Estimates, from a fitted model

# ML-estimated band-gap energy [eV]; ML-estimated volume per atom [Å^3]; ML-estimated bulk modulus [GPa]
Rb2LiYCl6: 7.2 27.6 21.8
Ce2Pt2O7: 1.4 12.73 192
KCeCdSe3: 2.3 30.0 28.2
LiZn0.8Cd0.2P (F-43m): 1.9 16.53 63
Cd5In2Se8: 1.7 28.1 40.1
CaZn(CO3)2: 6.0 10.60 98
Rb2BaGe4N4: 1.9 20.5 48.4
BaCa2N2: 2.1 20.6 61
Rb2Zr0.01Sn0.99Si3O9: 6.0 14.14 86
As3O8Rb: 4.1 13.71 60
Hf0.7Ge0.3O2 (#137): 5.7 10.64 232
NaSr2Ta3O10: 3.9 13.57 120
Ga1.14Nd0.86S3 (#9): 2.7 22.2 63
CsNb0.9Mn0.1Se2O7: 3.4 16.92 29.3
Na2Si1.95Ge0.05Hg3S8: 2.9 23.4 32.1
Al0.63Ga0.37As: 2.2 22.7 75
Na4Nd3YTe8: 2.0 32.6 30.3
Rb6SeCl4: 3.8 37.2 16.2
Li2In1.2Cr0.8GeSe6: 1.8 24.2 33.8
Cs2TlFeBr6: 1.7 34.8 16.9
CaPbO3: 2.3 13.69 130
RbSi3Ga3S15Ag8: 2.9 21.6 55
Ga0.98Fe0.02HO2: 4.3 8.41 124
CuInS1.26Se0.74 (#122): 1.2 22.2 63